Surrogate-model predictions.

ML-r2SCAN+rVV10 with HSE06 band edges gives R-3c TeO3(01-12) on P21/m Zn3Mo2O9(10-2) a valence-band offset (TeO3 minus Zn3Mo2O9) of -1.7 eV.